Predictions of a model fitted to DFT for real and hypothetical materials:

When the Au(001)/LiF(110) interface is calculated with ML-r2SCAN+rVV10 with HSE06 band edges, the Schottky barrier Φn is 6.5 eV. We ran ML-r²SCAN on CrGa3Pd2Au14 (C2/m) and found that its shear modulus of elasticity is 23 GPa.